crystal & space group & case & functional & remark & result \\
\hline
K$_{3}$Sc$_{6}$BSe$_{12}$ & P3m1 & Se vacancy defect, in the growth regime where the defect forms most readily & ML-r²SCAN+rVV10 with HSE06 band edges & further charges may be stable & formation energy for E$_{F}$ in the middle of the band gap 1.4 eV \\
SiI2 & Pnma & interstitial H & an ML model of the study of a defect (r²SCAN+rVV10, against HSE06's band edges) & further charges may be stable & defect formation enthalpy at mid-gap E$_{F}$ under the growth conditions most favourable to the defect 1.6 eV \\
K2GeSe3 & P-1 & N on Se's site, in the growth that favours it most & ML-r²SCAN+rVV10 with HSE06 band edges & further charges may be stable & formation energy for E$_{F}$ in the middle of the band gap 2.7 eV \\
CdZr(AsO$_{4}$)$_{2}$ & I$\bar{4}$m2 & O vacancy defect & an ML model of the study of a defect (r²SCAN+rVV10, against HSE06's band edges) & further charges may be stable & defect formation enthalpy at mid-gap E$_{F}$ under the growth conditions most favourable to the defect 0.9 eV \\
W$_{2}$SeS$_{3}$ & P$\bar{6}$m2 & S vacancy defect, in the growth regime where the defect forms most readily & ML-r²SCAN+rVV10 with HSE06 band edges & further charges may be stable & formation energy for E$_{F}$ in the middle of the band gap 2.1 eV \\
Be$_{2}$SSe & I$\bar{4}$2d & antisite Se on the S sublattice, in the growth regime where the defect forms most readily & ML-r²SCAN+rVV10 with HSE06 band edges & further charges may be stable & formation energy for E$_{F}$ in the middle of the band gap 0.0 eV \\
Ca$_{2}$BiO$_{2}$(SbO$_{4}$) & Cmc2$_{1}$ & Dy atom occupying a Ca lattice site, in the growth regime where the defect forms most readily & ML-r²SCAN with HSE06 band edges & further charges may be stable & formation energy for E$_{F}$ in the middle of the band gap 0.3 eV \\
WBS$_{3}$ & R3m & interstitial Ag atom & an ML model of the study of a defect (r²SCAN+rVV10, against HSE06's band edges) & further charges may be stable & defect formation enthalpy at mid-gap E$_{F}$ under the growth conditions most favourable to the defect 2.8 eV \\
ZnInAsTe & Pmm2 & S on As's site, in the growth that favours it most & ML-r²SCAN+rVV10 with HSE06 band edges & further charges may be stable & formation energy for E$_{F}$ in the middle of the band gap 0.6 eV \\
Cs$_{4}$Na$_{3}$LiO$_{4}$ & P$\bar{4}$2c & interstitial O, in the growth regime where the defect forms most readily & ML-r²SCAN with HSE06 band edges & further charges may be stable & formation energy for E$_{F}$ in the middle of the band gap 0.8 eV \\
In3AlP4 & P-43m & Rh on Al's site & an ML model of the study of a defect (r²SCAN, against HSE06's band edges) & further charges may be stable & defect formation enthalpy at mid-gap E$_{F}$ under the growth conditions most favourable to the defect 2.6 eV \\
sulvanite-type copper tantalum telluride & - & Mg atom occupying a Cu lattice site, in the growth regime where the defect forms most readily & ML-r²SCAN+rVV10 with HSE06 band edges & further charges may be stable & formation energy for E$_{F}$ in the middle of the band gap 1.2 eV \\
LiBaAs & P-6m2 & Si on As's site, in the growth that favours it most & ML-r²SCAN+rVV10 with HSE06 band edges & further charges may be stable & formation energy for E$_{F}$ in the middle of the band gap 1.0 eV \\
B4C & Cm & Nb on C's site & an ML model of the study of a defect (r²SCAN, against HSE06's band edges) & further charges may be stable & defect formation enthalpy at mid-gap E$_{F}$ under the growth conditions most favourable to the defect 6.4 eV \\
In$_{4}$Ti$_{3}$O$_{12}$ & Pc & interstitial Ti, in the growth regime where the defect forms most readily & ML-r²SCAN with HSE06 band edges & further charges may be stable & formation energy for E$_{F}$ in the middle of the band gap -1.8 eV \\
Li$_{4}$Ta$_{3}$NbO$_{12}$ & R3 & Co atom occupying a Li lattice site, in the growth regime where the defect forms most readily & ML-r²SCAN with HSE06 band edges & further charges may be stable & formation energy for E$_{F}$ in the middle of the band gap -0.9 eV \\
MgZnS$_{2}$ & Pna2$_{1}$ & Zn vacancy defect, in the growth regime where the defect forms most readily & ML-r²SCAN+rVV10 with HSE06 band edges & further charges may be stable & formation energy for E$_{F}$ in the middle of the band gap 1.7 eV \\
BiSb3Te6 & R-3m & interstitial O & an ML model of the study of a defect (r²SCAN+rVV10, against HSE06's band edges) & further charges may be stable & defect formation enthalpy at mid-gap E$_{F}$ under the growth conditions most favourable to the defect 1.2 eV \\
InGa$_{4}$Sb$_{5}$ & Imm2 & Si atom occupying a Sb lattice site, in the growth regime where the defect forms most readily & ML-r²SCAN+rVV10 with HSE06 band edges & further charges may be stable & formation energy for E$_{F}$ in the middle of the band gap 0.2 eV \\
Bi$_{6}$P$_{2}$S$_{3}$O$_{9}$ & Pca2$_{1}$ & antisite P on the S sublattice, in the growth regime where the defect forms most readily & ML-r²SCAN+rVV10 with HSE06 band edges & further charges may be stable & formation energy for E$_{F}$ in the middle of the band gap 3.6 eV \\
tetragonal copper(I) sulfide & - & interstitial Li atom, in the growth regime where the defect forms most readily & ML-r²SCAN with HSE06 band edges & further charges may be stable & formation energy for E$_{F}$ in the middle of the band gap 1.4 eV \\
MnS$_{4}$ & C2/c & Br atom occupying a S lattice site, in the growth regime where the defect forms most readily & ML-r²SCAN+rVV10 with HSE06 band edges & further charges may be stable & formation energy for E$_{F}$ in the middle of the band gap 1.5 eV \\
ZnGeO3 & R3c & Pr on Zn's site, in the growth that favours it most & ML-r²SCAN with HSE06 band edges & further charges may be stable & formation energy for E$_{F}$ in the middle of the band gap 0.8 eV \\
InAsSe & Pnma & N atom occupying a Se lattice site & an ML model of the study of a defect (r²SCAN+rVV10, against HSE06's band edges) & further charges may be stable & defect formation enthalpy at mid-gap E$_{F}$ under the growth conditions most favourable to the defect 2.6 eV \\
praseodymium arsenate & P2$_{1}$/c & interstitial H atom & an ML model of the study of a defect (r²SCAN+rVV10, against HSE06's band edges, with one trapped carrier's self-interaction removed) & further charges may be stable & defect formation enthalpy at mid-gap E$_{F}$ under the growth conditions most favourable to the defect 0.7 eV \\
Cs$_{8}$LaSm$_{7}$Se$_{16}$ & Pnma & P atom occupying a Se lattice site, in the growth regime where the defect forms most readily & ML-r²SCAN with HSE06 band edges & further charges may be stable & formation energy for E$_{F}$ in the middle of the band gap 1.0 eV \\
lanthanum vanadate & I4$_{1}$/amd & Mg atom occupying a La lattice site & an ML model of the study of a defect (r²SCAN, against HSE06's band edges, with one trapped carrier's self-interaction removed) & further charges may be stable & defect formation enthalpy at mid-gap E$_{F}$ under the growth conditions most favourable to the defect 2.0 eV \\
MgZrSi$_{2}$O$_{7}$ & C2 & antisite Zr on the Si sublattice, in the growth regime where the defect forms most readily & ML-r²SCAN with HSE06 band edges & further charges may be stable & formation energy for E$_{F}$ in the middle of the band gap 1.6 eV \\
CuZnAl$_{2}$GeSi$_{2}$BN$_{8}$ & Pc & Y atom occupying an Al lattice site & an ML model of the study of a defect (r²SCAN, against HSE06's band edges) & further charges may be stable & defect formation enthalpy at mid-gap E$_{F}$ under the growth conditions most favourable to the defect 2.2 eV \\
GeN$_{2}$ & Pa$\bar{3}$ & Ir atom occupying a Ge lattice site & an ML model of the study of a defect (r²SCAN, against HSE06's band edges) & further charges may be stable & defect formation enthalpy at mid-gap E$_{F}$ under the growth conditions most favourable to the defect 0.1 eV \\
Zn4Se3O & R3m & Se vacancy, in the growth that favours it most & ML-r²SCAN with HSE06 band edges & further charges may be stable & formation energy for E$_{F}$ in the middle of the band gap 0.9 eV \\
Ag$_{2}$BeSiS$_{4}$ & I$\bar{4}$ & interstitial H atom & an ML model of the study of a defect (r²SCAN, against HSE06's band edges) & further charges may be stable & defect formation enthalpy at mid-gap E$_{F}$ under the growth conditions most favourable to the defect 2.0 eV \\